* Rb2Se(111) [Fm-3m] covered by AgCu2PS4(110) [Pmn21]: ML-r²SCAN+rVV10 with HSE06 band edges band offset CBM(AgCu2PS4) − CBM(Rb2Se) -0.8 eV
* R-3c RhF3(0001) on Pm-3m K3AuO(100): ML-r²SCAN+rVV10 with HSE06 band edges band offset CBM(RhF3) − CBM(K3AuO) 0.4 eV